Machine-learning estimates for materials that may not exist:

ML-DFT (r2SCAN) predicts that Pt6Ru4Pd9Fe9Sc6 (Cmmm) has a plasma frequency of 3.0 eV.
ML-DFT (r2SCAN) predicts that Sn5In2Mg (Imm2) has a plasma frequency of 7.2 eV.
ML-DFT (r2SCAN) gives PdNi2B (Cmcm) a plasma frequency of 4.6 eV.
ML-DFT (r2SCAN) predicts that MnCoCuZn (F-43m) has a plasma frequency of 6.3 eV.
ML-DFT (r2SCAN) gives Sr2LaIn6Tc3 (C2) a plasma frequency of 2.1 eV.
ML-DFT (r2SCAN) predicts that Rh6Zr4LaBa3 (C2/m) has a plasma frequency of 2.6 eV.
ML-DFT (r2SCAN) gives Er3Si5 (P-62m) a plasma frequency of 3.4 eV.
ML-DFT (r2SCAN) predicts that Au4Cu4Ga5 (I4/m) has a plasma frequency of 5.9 eV.
ML-DFT (r2SCAN) predicts that TiYSbP (P63mc) has a plasma frequency of 2.9 eV.
ML-DFT (r2SCAN) predicts that TaInN (P-3m1) has a plasma frequency of 5.0 eV.
ML-DFT (r2SCAN) predicts that NiSc2Y (Pm) has a plasma frequency of 1.9 eV.
ML-DFT (r2SCAN) gives CuNi3Y2P4 (P-4m2) a plasma frequency of 3.6 eV.
ML-DFT (r2SCAN) gives Au5V2Ca4 (P2/m) a plasma frequency of 2.6 eV.
ML-DFT (r2SCAN) gives Al2Cu4Sr3 (C2/m) a plasma frequency of 3.7 eV.
ML-DFT (r2SCAN) gives Zn3Sr3Sb (P6_3/m) a plasma frequency of 2.3 eV.
ML-DFT (r2SCAN) predicts that Ag8TiAl4 (I4/m) has a plasma frequency of 3.6 eV.